Approximate values from a learned model for materials that may not exist (not first-principles results):

| compound | symmetry | method | spectral position of the reflectivity minimum [nm] |
|---|---|---|---|
| Y3Mg6Sc3As4Rh2 | P-62m | ML-r²SCAN | 561 |
| YGaAl | P-62m | ML-r²SCAN | 531 |